Machine-learning estimates, not calculations

formula	symmetry	case	functional	remark	result
BeO	-	Ge_Be with a neighbouring V_Be with charge 0, wurtzite	ML-r2SCAN	-	activation energy for migration 2.67 eV
2H-WS2	P63/mmc	Ge occupying one W site next to substitutional C on the W site	ML-estimated HSE06	-	binding energy with pair and constituents neutral 0.32 eV
hexagonal GaN	-	first-neighbour pair formed by the C_Ga substitutional defect and the F interstitial	ML-HSE06	-	energy gain upon C_Ga(+1) + F_i(+1) → C_Ga–F_i(+2) 1.43 eV
4H-SiC	P63mc	complex of a Bi_C substitution and interstitial K	surrogate HSE06	-	binding energy (positive if they attract) (between neutral defects) 1.45 eV
A-type La2O3	-	Cu_i defect in the first coordination shell of Ge occupying one La site	ML-HSE06	shallow levels aren't counted	CBM-referenced depth of ε(+4/+3) 4.81 eV
C-type Y2O3	-	substitutional Li on the Y site and Se occupying one O site on neighbouring sites	surrogate HSE06	-	binding energy (positive if they attract) (Li_Y(+1) + Se_O(+3) → Li_Y–Se_O(+4)) 3.74 eV
polar orthorhombic HfO2	-	nearest-neighbor pair of a fluorine interstitial and yttrium at a hafnium site	ML-estimated HSE06	shallow levels aren't counted	transition level above valence band (-1/-2) 1.4 eV
silicon	-	Se on Si's site next to interstitial Fe	ML-estimated HSE06	shallow levels aren't counted	+2/+1 thermodynamic level (from VBM) 0.47 eV
wurtzite ZnO	-	Re at a site normally held by Zn and a single Mn interstitial on neighbouring sites	ML-predicted HSE06	-	energy released by the reaction Re_Zn(+2) + Mn_i(+1) → Re_Zn–Mn_i(+3) -0.49 eV
rock-salt MgO	-	substitutional Ag on the Mg site immediately neighbouring N at a site normally held by O	ML-HSE06	-	binding energy (positive if they attract) (Ag_Mg(-1) + N_O(0) → Ag_Mg–N_O(-1)) 0.54 eV
rutile TiO2	P42/mnm	F on O's site next to interstitial vanadium (V, which isn't a vacancy)	ML-HSE06	-	binding energy (positive if they attract) (F_O(+1) + vanadium_i(0) → F_O–vanadium_i(+1)) 0.06 eV
CuAu-I ordered InGaAs2	P-4m2	aluminum substituting for gallium paired with tin at an indium site, an ordered alloy	ML-estimated HSE06	-	charge-conserving binding energy for Al_Ga(0) + Sn_In(+1) → Al_Ga–Sn_In(+1) -0.02 eV